Machine-learning estimates, not calculations

With ML-predicted r²SCAN+rVV10, we obtain for TiGa3(101) deposited on K(110) a work of separation W_sep of 1.1 J m⁻².
Calculations on I4/mmm TiGa3(001) on Fm-3m K2O(111) with ML-predicted r²SCAN+rVV10 (remark: this method failed a lab check: work of separation) yield a work of separation W_sep of 0.5 J m⁻².